ML-estimated total thermal conductivity of SnPbSe2 is 1.55 W/(m K) at RT.
The room-temperature ML-estimated total thermal conductivity for GdBS₃ is approximately 2.23 W/m·K.
Working with Sb₃CdO₅? Remember its ML-estimated coefficient of thermal conductivity is 2.08 W/mK.
Subject: Fe2Co2SbPt ML-estimated heat conductivity
Hi, the value is 10 W/m·K.
By comparison, the ML-estimated room-temperature thermal conductivity of Rb3Bi2I6Cl3 (P-3m1) is 0.17 W/(m K).
The room-temperature ML-estimated room-temperature thermal conductivity in CsCd₃.₉₉Be₀.₀₁P₃ is 1.61 W/(m K).
% LuCoZr: ML-estimated heat conductivity = 4.8 W/(m K)
Zr₀.₉Y₀.₁O₁.₉₂₆ datasheet
ML-estimated thermal conductivity (typ.): 3.5 W m⁻¹ K⁻¹
props['CdSm₂Ge₂']['ML-estimated room-temperature thermal conductivity'] = '0.317 W/(cm K)'
- trigonal Bi₂Zn₂La (P3̄m1): ML-estimated thermal conductivity ~ 2.15 W/m·K
Properties of CaGa2NiBi2S8
ML-estimated thermal conductivity: 0.0058 W/(cm K)
Figure 3. Structure of Hf₂Ni₀.₈₅Co₀.₁₅P, whose ML-estimated thermal conductivity is 22.3 W/(m K).
Zn0.95Sr0.05GeAs2: ML-estimated total thermal conductivity = 0.061 W/(cm K)